Properties predicted by machine learning for materials that may not exist (not simulated directly)

Calculations on the (110) orthorhombic Y8Si11 surface [Imm2] with ML-r²SCAN yield an E_surf of 1.08 J m⁻².
With ML-r²SCAN, we obtain for the (110) surface of Ga7Re3Tc6Mo3Ir3 [Pmn21] an E_surf of 2.27 J m⁻².
Calculations on the (101) tetragonal Tl4ZrS4 surface [P-42_1c] with ML-r²SCAN+rVV10 yield an E_surf of 0.29 J m⁻².
Calculations on the (101) tetragonal RuCuZn surface [P4/nmm] with ML-r²SCAN yield an E_surf of 1.94 J m⁻².
Calculations on the (100) orthorhombic La9Nb27O4 surface [Cmmm] with ML-GGA-PBEsol yield an E_surf of 1.11 J m⁻².
With ML-r²SCAN, we obtain for the (010) orthorhombic Pr3OsO7 surface [Cmcm] an E_surf of 1.17 J m⁻².
Calculations on the (0001) surface of CaMnZnP2 [P3m1] with ML-r²SCAN yield an E_surf of 0.68 J m⁻².
With ML-r²SCAN, we obtain for the (010) monoclinic TlCr2Te4 surface [C2/m] an E_surf of 0.31 J m⁻².
Calculations on the (001) tetragonal Ta3Co2Ga2 surface [I4/mmm] with ML-r²SCAN yield an E_surf of 1.13 J m⁻².
With ML-r²SCAN, we obtain for the (001) tetragonal GdPt3Si surface [P4mm] an E_surf of 1.54 J m⁻².
With ML-r²SCAN, we obtain for the (100) tetragonal Li3Ag2Al5S10 surface [I-4] an E_surf of 0.79 J m⁻².
Calculations on the (10-11) alpha-NaFeO2-type KBiSe2 surface with ML-r²SCAN+rVV10 yield an E_surf of 0.45 J m⁻².
Calculations on the (010) orthorhombic Cu8ZnAl4 surface [Pmm2] with ML-r²SCAN yield an E_surf of 1.39 J m⁻².
With ML-r²SCAN, we obtain for the (011) surface of Sr2BiAlTe5 [Cmc21] an E_surf of 0.33 J m⁻².
Calculations on the (001) monoclinic Zr2Ti2S3 surface [C2/m] with ML-r²SCAN yield an E_surf of 1.14 J m⁻².
With ML-r²SCAN+rVV10, we obtain for the (010) triclinic MnTaNb2S6 surface [P1] an E_surf of 0.89 J m⁻².